Machine-learning estimates, not calculations

Compound, Theory, Remark, Work of separation [J m-2]
Co2FeSi(110)/InPO4(112) interface, surrogate r2SCAN+rVV10, this method failed a lab check: work of separation, 1.35
Pt(111)/As2Te3(001) interface, surrogate r2SCAN+rVV10, this method failed a lab check: work of separation, 2.06
interface between Cu3Au(111) and Al-ended AlB2(0001), surrogate r2SCAN+rVV10, "this method has passed no lab check, and failed one on pairs that react", 3.09
P4/mmm FePt(001) on P-421c Pd4Se(100), surrogate r2SCAN+rVV10, -, 4.17
TlI(111)/CuInSe2(110) interface, surrogate r2SCAN+rVV10, -, 0.34
Pbam Ca2SnO4(101) on Fd-3m Si(110), surrogate r2SCAN+rVV10, -, 1.56
NbPd3(001)/TiSi2(111) [Fddd] interface, surrogate r2SCAN+rVV10, -, 3.77
TiB(001)/Na2PtO2(010) interface, surrogate r2SCAN+rVV10, this method failed a lab check: work of separation, 2.08